Estimates, from a fitted model

For each compound: ML-estimated direct gap E_g^d [eV]; ML-estimated band gap [eV]
Pt0.0046Si0.0414Ge0.945Sn0.009 (space group Fd-3m) is 0.81 0.68
Se2KTm is 3.90 3.2
Rb2La4Si2Pt3S14 is 2.50 2.2
Br6Pd4S is 1.57 1.5
Co(GeP)3 is 1.04 0.9
Mn2GeS3.75Te0.25 is 1.90 2.2
LaMoN3 is 1.91 1.1
TiRhSb is 2.27 1.4
SbO is 2.22 2.0
Mn2Sb2S7 is 1.69 1.5
Al0.24In0.76P is 2.19 2.0
NH4Cl0.94F0.06 is 7.03 6.9
IrB3Ge3 (space group Cm) is 1.28 1.1
ZnS0.9Se0.1 is 3.48 3.4
LaCdTeO is 2.19 2.1
PrGaSe3 is 2.07 1.7